Approximate values from a learned model for real and hypothetical materials:

ML-DD-r2SCANH with spin-orbit coupling predicts that BaLaAgS₃ (space group No. 63) has a DD-r²SCANH direct–fundamental gap difference Eg,dir − Eg of 0.236 eV.
ML-DD-r2SCANH with spin-orbit coupling gives SrCu₂BeO₄ (space group No. 121) a DD-r²SCANH direct–fundamental gap difference Eg,dir − Eg of 0.266 eV.
ML-DD-r2SCANH with spin-orbit coupling predicts that P₄O₉(O₂) (space group No. 1) has a DD-r²SCANH direct–fundamental gap difference Eg,dir − Eg of 0.040 eV.
ML-DD-r2SCANH with spin-orbit coupling gives NaSrZrSbO₆ (space group No. 216) a DD-r²SCANH direct–fundamental gap difference Eg,dir − Eg of 0.011 eV.
ML-DD-r2SCANH with spin-orbit coupling gives KNa3Sn2H12O12 (space group P21/c) a DD-r²SCANH direct–fundamental gap difference Eg,dir − Eg of 0.001 eV.
ML-DD-r2SCANH with spin-orbit coupling gives Na₂ZnTiO₄ (space group No. 7) a DD-r²SCANH direct–fundamental gap difference Eg,dir − Eg of 0.131 eV.
ML-DD-r2SCANH gives B₂Sb₄S₁₃ (space group No. 2) a DD-r²SCANH direct–fundamental gap difference Eg,dir − Eg of 0.055 eV.
ML-DD-r2SCANH with spin-orbit coupling gives TlIn₅S₆ (space group No. 11) a DD-r²SCANH direct–fundamental gap difference Eg,dir − Eg of 0.066 eV.
ML-DD-r2SCANH with spin-orbit coupling predicts that Na₂HgGeSe₄ (space group No. 121) has a DD-r²SCANH direct–fundamental gap difference Eg,dir − Eg of 0.020 eV.
ML-DD-r2SCANH with spin-orbit coupling predicts that Ag2ZnSiTe4 (space group I-4) has a DD-r²SCANH direct–fundamental gap difference Eg,dir − Eg of 0.000 eV.
ML-DD-r2SCANH with spin-orbit coupling predicts that Ba₃PbZrS₆ (space group No. 167) has a DD-r²SCANH direct–fundamental gap difference Eg,dir − Eg of 0.053 eV.
ML-DD-r2SCANH with spin-orbit coupling predicts that Na₂ZnGeO₄ (space group No. 7) has a DD-r²SCANH direct–fundamental gap difference Eg,dir − Eg of 0.037 eV.
ML-DD-r2SCANH with spin-orbit coupling predicts that Na3LaAs2 (space group P-3m1) has a DD-r²SCANH direct–fundamental gap difference Eg,dir − Eg of 0.271 eV.
ML-DD-r2SCANH with spin-orbit coupling gives LiCuAl₂S₄ (space group No. 60) a DD-r²SCANH direct–fundamental gap difference Eg,dir − Eg of 0.010 eV.
ML-DD-r2SCANH with spin-orbit coupling predicts that Cd2Zn3I8 (space group P21/m) has a DD-r²SCANH direct–fundamental gap difference Eg,dir − Eg of 0.024 eV.
ML-DD-r2SCANH with spin-orbit coupling gives Ra₂ZnTe₂Se (space group No. 44) a DD-r²SCANH direct–fundamental gap difference Eg,dir − Eg of 0.042 eV.